ML-r2SCAN gives ScPtGe in I4mm an intrinsic resistivity at 300 K of 42.3 μΩ-cm.